In place of calculations or measurements, all entries below give a machine-learned model's estimate of what the named method would yield. Some random noise has been added.

Our ML-estimated HSE06 estimate of the pairwise binding energy for the nearest-neighbour configuration of an extra Mn atom between lattice sites and Hf on the Ga sublattice in β-Ga2O3 (remark: all defects neutral) is 0.00 eV.
With exchange and correlation described by ML-estimated HSE06, the pair dissociation energy (energy needed to split the neutral pair into isolated neutral defects) for ZrSiO4 with the Li_Zr substitutional defect sitting right next to Ni at an interstitial site is 8.1 eV.
In the ML-estimated HSE06 description of interstitial Ni with the O_i defect as its nearest neighbour in zinc-blende GaP, the pair binding strength (energy by which the neutral pair lies below its separate neutral constituents) is about 1.4 eV.
Within ML-estimated HSE06, the binding energy for substitutional S on the O site directly beside the F interstitial in polar orthorhombic HfO2 (remark: all defects neutral) comes to 0.19 eV.
ML-estimated HSE06 binding energy for a single Cr atom replacing Hf in the first coordination shell of Ca substituting for Hf in HfO2 (P21/c) (remark: all defects neutral): about 1.0 eV.
According to ML-estimated HSE06, the pairing energy (isolated neutral defects minus neutral pair, positive if bound) for Cl at a site normally held by S immediately neighbouring a single H adatom in monolayer MoS2 equals 1.14 eV.
Question: For the nearest-neighbour pair of a single Co adatom and a single Ti atom replacing Mo in monolayer MoS2, what is the neutral-pair binding energy in ML-estimated HSE06? Answer: 1.9 eV.
The short answer is that the ML-estimated HSE06 pair binding energy (energy of the isolated neutral defects minus that of the neutral pair) for the nearest-neighbour configuration of the Pd interstitial and an interstitial Fe atom in anatase TiO2 is 0.80 eV.
Question: For a defect pair in InP (F-43m) with substitutional Cr on the In site next to the Te-on-P substitution, what is the binding energy (drop in energy from two distant neutral defects to one neutral pair) in ML-estimated HSE06? Answer: 0.7 eV.
ML-estimated HSE06 | an extra Ru atom on the monolayer with S at a site normally held by Se as its nearest neighbour in monolayer WSe2 | defect-pair binding energy (all species neutral, positive for attraction) | 0.72 eV
In this work, the binding energy (cost of moving the two defects far apart, all species neutral) for a single N interstitial directly beside Sb at a site normally held by N in AlN at the ML-estimated HSE06 level is about 1.9 eV.
